Machine-learning estimates, not calculations

According to surrogate r2SCAN+rVV10, orthorhombic BaAg2 (121) on an orthorhombic Sc2S3 (001) substrate (remark: this method failed a lab check: work of separation) has a work of separation of 0.98 J/m².

At the surrogate r2SCAN+rVV10 level, tetragonal Ba3In2O6 (001) on a tetragonal K2MgH4 (001) substrate shows a work of separation of 0.71 J/m².

At the surrogate r2SCAN+rVV10 level, Pna21 CdP2(110) on F-43m ZnS(100) shows a work of separation of 1.33 J/m².

According to surrogate r2SCAN+rVV10, cubic ScPd3 (100) on a hexagonal Tl (0001) substrate has a work of separation of 2.25 J/m².

According to surrogate r2SCAN+rVV10, cubic Cs2SnCl6 (110) on a tetragonal Rb2HgO2 (001) substrate has a work of separation of 0.13 J/m².

At the surrogate r2SCAN+rVV10 level, the interface between In (101) and MgSiN2 (100) (remark: this method failed its lab check) shows a work of separation of 1.28 J/m².

According to surrogate r2SCAN+rVV10, cubic Ra (110) on a hexagonal MoP (10-10) substrate has a work of separation of 2.13 J/m².

At the surrogate r2SCAN+rVV10 level, the interface between Sc (0001) and TiC (001) (remark: this method has passed no lab check, and failed one on pairs that react) shows a work of separation of 3.16 J/m².

According to surrogate r2SCAN+rVV10, orthorhombic Pt2Ge3 (201) on a trigonal HfTe2 (0001) substrate has a work of separation of 0.55 J/m².

At the surrogate r2SCAN+rVV10 level, the interface between CuAu (101) and Pd2Si (11−21) (remark: this method has passed no lab check, and failed one on pairs that react) shows a work of separation of 2.66 J/m².

At the surrogate r2SCAN+rVV10 level, tetragonal Mo3B2 (110) on an orthorhombic RuGa2 (010) substrate (remark: this method failed a lab check: work of separation) shows a work of separation of 4.16 J/m².

According to surrogate r2SCAN+rVV10, Al3Sc(111) on Na2O(110) (antifluorite structure) (remark: this method failed a lab check: a work of adhesion's change between two substrates) has a work of separation of 1.33 J/m².

According to surrogate r2SCAN+rVV10, the interface between Ru (0001) and IrO2 (110) (remark: this method has passed no lab check, and failed one on pairs that react) has a work of separation of 2.99 J/m².

At the surrogate r2SCAN+rVV10 level, Pca21 HfO2(110) on Cc Cu2SiS3(010) shows a work of separation of 1.7 J/m².

At the surrogate r2SCAN+rVV10 level, cubic PaAs (100) on a cubic Fe3Si (100) substrate shows a work of separation of 3.89 J/m².

At the surrogate r2SCAN+rVV10 level, cubic Ta (100) on a cubic MgCu2 (100) substrate shows a work of separation of 3.48 J/m².